Surrogate-model predictions for real and hypothetical materials (not first-principles results)

ML-r2SCAN meta-GGA run on LiScMo₂O₈ (space group P3̄m1), (0001) surface plane, from the bulk band edges finished: ionization potential (IP) = 8.15 eV
an ML model of a dielectric-dependent hybrid + SOC run on PbZr₀.₅Sn₀.₅O₃–Ca₀.₅Pb₀.₅ZrO₃ heterointerface, (001) orientation, at the in-plane lattice constant of Ba₀.₅Pb₀.₅SnO₃ (remark: this method failed a lab check) finished: conduction-band edge of Ca₀.₅Pb₀.₅ZrO₃ above that of PbZr₀.₅Sn₀.₅O₃ = 1.30 eV